disodium trithiocarbonate (Na2CS3) (#63), (112)-oriented surface by ML-r2SCAN+rVV10 → E_vac − E_VBM 4.9 eV
Zn10In5Ni6Ag3Pd12 (#36) by ML-r²SCAN → plasma energy ħω_p 4.3 eV
KPb5LuO12 (#12) by ML-HSE06 → electronic part of the relative permittivity (εel) 4.3
Zr3PtAl2N (#227) by ML-HSE06 → estimated E_gap 0.0 eV
P-62m Yb3Si5(10-10)/Pbca HfO2(010) contact by ML-r2SCAN+rVV10 with HSE06 band edges (remark: this method failed a lab check) → n-type Schottky barrier height 1.4 eV
Cmcm YGe3(010) covered by Pm-3m LaB6(111) by ML-r2SCAN+rVV10 (remark: this method failed a lab check) → W_sep 1.9 J m-2
Ti6NbFe9Ge3 (#123) by ML-r²SCAN → plasma energy ħω_p 2.6 eV
Ti3ON3 (P-42m), (001) surface by ML-r²SCAN → vacuum work function 4.4 eV
NbNi3 (#142), (101)-oriented surface by ML-r²SCAN → vacuum work function 4.6 eV
Ta4TiBi3TeSe10 (P63/mmc), Ta and Ti on each other's sites, charge: 0 by ML-r²SCAN → site-exchange energy for two neighboring atoms 0.6 eV
Mg14TiV3Co3O24 (#1), evaluated at temperature T = 300 K by ML-r2SCAN+U → kL (no isotope scattering) 12 W m-1 K-1
ZnCd3Ga2Ag2Se8 (#9) by ML-DD-RSH-CAM with spin-orbit coupling → estimated E_gap 1.9 eV
In0.8125Al0.1875As0.4375Sb0.5625/In0.875Ga0.125As0.875P0.125 interface, coherently strained to (001)-oriented GaSb by ML-HSE06+SOC (remark: this method failed a lab check) → VBO (In0.8125Al0.1875As0.4375Sb0.5625 relative to In0.875Ga0.125As0.875P0.125) 0.4 eV
amorphous germanium-silicon-selenium (35 at.% Ge, 25 at.% Si and 40 at.% Se) by ML-r²SCAN (remark: a learned potential made the glass) → total dielectric constant (electronic + ionic) 14
amorphous HfO2 covered by crystalline Mo3ZnC4, with 7 interfacial O atoms per nm² by ML-r²SCAN (remark: a learned potential made the glass) → unrelaxed interfacial separation energy per unit area 2.8 J m-2
minrecordite CaZn(CO3)2 by ML-r2SCANh → estimated E_gap 5.9 eV
β-Ga1.25Al0.75O3/β-Ga1.75In0.25O3 interface, coherently strained to (−201)-oriented β-Al1.5In0.5O3 by an ML model of a dielectric-dependent hybrid+SOC (remark: this method failed a lab check) → VBO (β-Al0.75Ga1.25O3 relative to β-In0.25Ga1.75O3) -0.2 eV
amorphous arsenic-tellurium-sulfur (15 at.% As, 16 at.% Te and 69 at.% S) by an ML model of a learned potential → dens. 3.2 g cm⁻³
AlSb/Al0.4375In0.5625Sb interface, coherently strained to (001)-oriented In0.375Al0.625Sb by ML-HSE06+SOC (remark: this method failed a lab check) → VBO (AlSb relative to In0.5625Al0.4375Sb) -0.2 eV
CoCu7Si8 (#2), (-112)-oriented surface by ML-r²SCAN → vacuum work function 4.7 eV
PbSnO3/Ba0.5Ca0.5Zr0.25Hf0.75O3 on SrSn0.5Ti0.5O3(001) by an ML model of a dielectric-dependent hybrid+SOC (remark: this method failed a lab check) → VBO (PbSnO3 relative to Ba0.5Ca0.5Zr0.25Hf0.75O3) 0.9 eV
a-Si26.2Sr10.5Y3.6O42.4N17.3 by ML-r²SCAN (remark: a learned potential made the glass) → estimated electronic band gap taking tail states into account 3.5 eV
R-3 NaBiO3(0001)/R-3c LaAlO3(0001) by ML-r2SCAN+rVV10 with HSE06 band edges → VBO (NaBiO3 relative to LaAlO3) -1.1 eV
NaMgWN3 (#12), migration of the W interstitial, ion charge: 3, path: the easiest by ML-r2SCAN on a learned potential's paths → migration barrier 1.3 eV
Zn2Cr2Sn2S3O6 (#20) by ML-r²SCAN → estimated E_gap 1.4 eV
Hf3TaNbIn24Bi6 (#111) by ML-r²SCAN → plasma energy ħω_p 3.0 eV
RbKFe4S6 (#38) by ML-r²SCAN (remark: without LO-TO splitting) → highest-frequency Γ mode without LO–TO splitting 402 cm⁻¹
Sn-terminated CaSnO3(010) with a Sr(111) overlayer by ML-r2SCAN+rVV10 (remark: this method failed a lab check) → W_sep 2.8 J m-2
PdBi2/1L-BiOBr by ML-r2SCAN+rVV10 with HSE06 band edges (remark: this method failed a lab check) → n-type Schottky barrier height -0.4 eV
CePd4Te2 (#164) by ML-r2SCAN+D4 → estimated E_gap 0.0 eV
gadolinium orthovanadate (GdVO4) (#230), (110)-oriented surface by an ML model of the study of adsorption in HSE06+D4 (starting from r2SCAN's structures) → E_ads(H) from HSE06+D4 -0.2 eV
Pm-3m CsBr(110)/F-43m BeTe(110) by ML-r2SCAN+rVV10 with HSE06 band edges → VBO (CsBr relative to BeTe) -1.7 eV